Learned estimates of DFT results for known or invented materials:

[ML-r2SCAN] amorphous Cr34Ta25Fe20Te21 oxide (remark: a learned potential made the glass): static dielectric constant = 16.4
[ML-r2SCAN] (HfO2)0.901(Ta2O5)0.047(WO3)0.052 glass (remark: a learned potential made the glass): static dielectric constant = 18.6
[ML-r2SCAN] Co22Si51C22O5 glass (density 2.303 g/cm³) (remark: a learned potential made the glass): static dielectric constant = 15.2
[ML-r2SCAN] (HfO2)0.557(La2O3)0.093(BaO)0.175(SrO)0.175 glass (remark: a learned potential made the glass): static dielectric constant = 17.4
[ML-r2SCAN] (Ta2O5)0.786(WO3)0.214 glass (remark: a learned potential made the glass): static dielectric constant = 18.5
[ML-r2SCAN] (Ga2O3)0.43(PbO)0.519(Al2O3)0.052 glass (remark: a learned potential made the glass): static dielectric constant = 14.7
[ML-r2SCAN] amorphous Si22Te64S14 (remark: a learned potential made the glass): static dielectric constant = 14.7
[ML-r2SCAN] Al0.56B0.44O0.83N0.447 glass (remark: a learned potential made the glass): static dielectric constant = 7.33
[ML-r2SCAN] (ZnO)0.69(GeO2)0.16(TeO2)0.15 glass (remark: a learned potential made the glass): static dielectric constant = 12.8
[ML-r2SCAN] amorphous Ti17Sb20Te37Se26 (remark: a learned potential made the glass): static dielectric constant = 31.7
[ML-r2SCAN] (TeO2)0.441(ZrO2)0.384(Bi2O3)0.13(HfO2)0.045 glass (remark: a learned potential made the glass): static dielectric constant = 20.0
[ML-r2SCAN] amorphous Cu79Nb11Al10 oxide (remark: a learned potential made the glass): static dielectric constant = 14.9
[ML-r2SCAN] (Ta2O5)0.754(TiO2)0.158(ZnO)0.088 glass (remark: a learned potential made the glass): static dielectric constant = 19.8
[ML-r2SCAN] amorphous Ge14Se55S27Te4 (remark: a learned potential made the glass): static dielectric constant = 7.43
[ML-r2SCAN] amorphous Zn36B33In31 oxide (remark: a learned potential made the glass): static dielectric constant = 11.3
[ML-r2SCAN] amorphous Ti84P16 oxide (remark: a learned potential made the glass): static dielectric constant = 22.6
[ML-r2SCAN] amorphous Zr58Ta19Si17Y6 oxide (remark: a learned potential made the glass): static dielectric constant = 18.0
[ML-r2SCAN] (HfO2)0.789(Al2O3)0.081(ZrO2)0.065(TiO2)0.065 glass (remark: a learned potential made the glass): static dielectric constant = 18.5
[ML-r2SCAN] (Ta2O5)0.587(PbO)0.413 glass (remark: a learned potential made the glass): static dielectric constant = 20.5
[ML-r2SCAN] Si0.74B0.26O0.253N1.078 glass (remark: a learned potential made the glass): static dielectric constant = 7.20
[ML-r2SCAN] (La2O3)0.587(HfO2)0.413 glass (remark: a learned potential made the glass): static dielectric constant = 24.7
[ML-r2SCAN] Si0.67B0.33O0.378N0.971 glass (remark: a learned potential made the glass): static dielectric constant = 6.53
[ML-r2SCAN] amorphous Sb5Si80Ge15 (remark: a learned potential made the glass): static dielectric constant = 16.0
[ML-r2SCAN] Nb27C56N17 glass (density 2.965 g/cm³) (remark: a learned potential made the glass): static dielectric constant = 15.6
[ML-r2SCAN] Si0.56Ba0.44O1.154N0.271 glass (remark: a learned potential made the glass): static dielectric constant = 11.1
[ML-r2SCAN] amorphous Fe52P40Hf8 oxide (remark: a learned potential made the glass): static dielectric constant = 9.2
[ML-r2SCAN] Si76H24 glass (at.%, density 2.134 g/cm³) (remark: a learned potential made the glass): static dielectric constant = 13.5
[ML-r2SCAN] Si49B51 glass (at.%, density 2.598 g/cm³) (remark: a learned potential made the glass): static dielectric constant = 21.3
[ML-r2SCAN] Y13Si13Sb22Se52 glass (remark: a learned potential made the glass): static dielectric constant = 16.9
[ML-r2SCAN] (In2O3)0.306(Ga2O3)0.306(ZnO)0.387 glass (remark: a learned potential made the glass): static dielectric constant = 13.8
[ML-r2SCAN] glassy B0.58Al0.27Mg0.1Si0.05O0.98N0.33 (remark: a learned potential made the glass): static dielectric constant = 6.00
[ML-r2SCAN] amorphous Zr91Sc9 oxynitride with 13% N (remark: a learned potential made the glass): static dielectric constant = 25.4